Rough figures, taken from calculations and perturbed at random

Crystal & Symmetry & System & Method & Remark & Result \\
\hline
monoclinic HfO2 & P21/c & In occupying one Hf site paired with Sn on the Hf sublattice at nearest-neighbour distance & approximate HSE06 & - & binding energy (positive if they attract) (In_Hf(-1) + Sn_Hf(-2) → In_Hf–Sn_Hf(-3)) -0.22 eV \\
monoclinic ZrO2 & P21/c & complex of aluminum in place of one zirconium atom and substitutional germanium on the zirconium sublattice & approximate HSE06 & - & charge-conserving binding energy for Al_Zr(0) + Ge_Zr(0) → Al_Zr–Ge_Zr(0) 0.32 eV \\
α-Al2O3 & R-3c & Ti_Al substitutional defect next to the F-on-O substitution & approximate HSE06 & - & energy released by the reaction F_O(+1) + Ti_Al(0) → F_O–Ti_Al(+1) 0.09 eV \\
wurtzite GaN & - & P_N-Sc_Ga complex & approximate HSE06 & P_N–Sc_Ga(+6) can rearrange into a lower defect; P_N–Sc_Ga(+6) may not be converged & Fermi-level-dependent binding energy at the valence band's top 0.45 eV \\